# Learned estimates of DFT results for known or invented materials (not calculations)

With ML-HSE, we obtain for H₁₂C₇N₃O₃ (C2/m) an estimated band gap of 4.05 eV.